Surrogate-model predictions

{"compound": "cubic ScPt(111)/hexagonal TaB2(0001) interface", "method": "estimated r2SCAN+rVV10", "ideal work of separation [J m⁻²]": 3.69}
{"compound": "tetragonal Nb5Se4(100)/trigonal Co2AlSi2(01-11) interface", "method": "estimated r2SCAN+rVV10", "ideal work of separation [J m⁻²]": 0.81}
{"compound": "MgCu2-type HfMo2(111)/CdI2-type PdTe2(0001) interface", "method": "estimated r2SCAN+rVV10", "ideal work of separation [J m⁻²]": 2.89}
{"compound": "orthorhombic SrCO3(101)/monoclinic HfS3(001) interface", "method": "estimated r2SCAN+rVV10", "ideal work of separation [J m⁻²]": 0.28}
{"compound": "tetragonal GeO2(100)/rhombohedral LiTaO3(11-20) interface", "method": "estimated r2SCAN+rVV10", "ideal work of separation [J m⁻²]": 2.73}
{"compound": "trigonal Co2AlSi2(0001)/hexagonal MoS2(0001) interface", "method": "estimated r2SCAN+rVV10", "remark": "this method failed a lab check: work of separation", "ideal work of separation [J m⁻²]": 0.37}
{"compound": "cubic Ta3Al2C(100)/monoclinic ScNbO4(010) interface", "method": "estimated r2SCAN+rVV10", "remark": "this method failed a lab check: work of separation", "ideal work of separation [J m⁻²]": 2.05}
{"compound": "cubic CdS(110)/monoclinic Cu2GeS3(010) interface", "method": "estimated r2SCAN+rVV10", "ideal work of separation [J m⁻²]": 0.49}